Crystal & Method & Remark & Conduction-band offset ΔE$_{c}$ (insulator relative to the semiconductor) [eV] \\
\hline
amorphous Ti0.6Sr0.4O1.16N0.29 on 4H-SiC & ML-r2SCAN with hybrid band edges & a learned potential made the glass; this method failed a lab check & -0.12 \\
amorphous Sc0.8Zn0.2S1.4 on 4H-SiC & ML-r2SCAN with hybrid band edges & a learned potential made the glass; this method failed a lab check & 0.24 \\
amorphous Ti$_{0.8}$La$_{0.2}$O$_{1.38}$N$_{0.35}$ on top of Ga$_{2}$AsSb & ML-r2SCAN with hybrid band edges & a learned potential made the glass; this method failed a lab check & 1.04 \\
amorphous Y$_{0.5}$Sr$_{0.5}$O$_{1.71}$N$_{0.19}$ on top of 4H-SiC & ML-r2SCAN with hybrid band edges & a learned potential made the glass; this method failed a lab check & -0.16 \\